Estimates from a network trained on simulations for materials that may not exist (not first-principles results)

* Zn4OS3 (P-43m), S migration by the interstitial mechanism, path: the easiest: ML-r²SCAN+rVV10 on a learned potential's paths migration barrier 0.7 eV
* amorphous Ta<sub>63</sub>P<sub>23</sub>Zr<sub>14</sub>: ML-r2SCAN (remark: a learned potential made the glass) density 12.7 g/cm³